A machine-learned model estimated all of the following values to approximate the stated functional; they are not calculations or measurements. Some random noise has been added.

At the ML-predicted r2SCAN level, the segregation energy per dopant atom for Mn at an interstitial site at the Ni3Ge (Cu3Au type)/Si(001) interface (remark: an idealized interface) is about -2.2 eV.
For the pair binding energy (neutral charge states, negative if unbound) for the first-neighbour pair formed by P occupying one O site and a single O vacancy in wurtzite ZnO, the ML-predicted HSE06 value is about 1.1 eV.
For reference, the ML-predicted r2SCAN best-site segregation energy for an interface between In and Si(110) containing an extra Zr atom between lattice sites (remark: an idealized interface) is about -2.0 eV.
The ML-predicted r2SCAN+rVV10 data give the relaxed interfacial work of separation for the Pt(111)/SnO2(101) (rutile structure) boundary decorated with 3/4 ML of O (remark: this method failed a lab check: a work of adhesion's change between two substrates) as about 0.3 J/m².
The predicted pair binding strength (energy by which the neutral pair lies below its separate neutral constituents) for P at a site normally held by Si next to the Zr interstitial in SiGe, ordered as zinc blende (the real alloy is random), using ML-predicted HSE06, is 0.9 eV.
The best-site segregation energy for an extra Pd atom between lattice sites at the Si(001) face beneath a layer of TiPdGe (remark: an idealized interface), according to ML-predicted r2SCAN, is -1.4 eV.
The overall binding energy for the vacancy-centred PSe3V cluster in germanium (remark: all defects neutral), according to ML-predicted HSE06, is 8.2 eV.
In the case of substitutional In on the Ge site and Au occupying one Ge site in adjacent positions in the SiGe (F-43m) lattice, the complex binding energy (sum of the two neutral formation energies minus that of the neutral pair) from ML-predicted HSE06 is 0.4 eV.
Result for the vanadium interstitial as a nearest neighbour of the Cr-on-Cu substitution in cuprite Cu2O, ML-predicted HSE06 level, binding energy (cost of moving the two defects far apart, all species neutral): about 1.5 eV.
